# Estimates from a network trained on simulations for real and hypothetical materials (not simulated directly)

BaTm₆Ge₇O₂₄ (P2₁/m) by ML-r2SCAN (remark: without LO-TO splitting) → highest zone-center phonon 907 cm-1
MgB₄O₇ (magnesium tetraborate) (Iba2) by ML-r2SCAN (remark: without LO-TO splitting) → highest zone-center phonon 1247 cm-1
NiIn₂SnO₆ (R3) by ML-r²SCAN+U (remark: without LO-TO splitting) → highest zone-center phonon 637 cm-1
Zr₄Ga₂Cu₂PbO₁₅ (P1̄) by ML-r2SCAN (remark: without LO-TO splitting) → highest zone-center phonon 721 cm-1